Surrogate-model predictions

{"compound": "3C-SiC", "space_group": "No. 216", "system": "Be-Ni pair (Be_Si–Niᵢ)", "method": "estimated HSE06", "binding energy E_b ((Be_Si–Niᵢ)′′ from Be_Si′′ + Niᵢ×, energy cost of separating the pair) [eV]": 0.94}
{"compound": "monoclinic HfO2", "space_group": "P21/c", "system": "F on O's site next to K on Hf's site", "method": "ML-predicted HSE06", "remark": "shallow levels aren't counted", "(0/2−) charge transition level above the VBM [eV]": 1.61}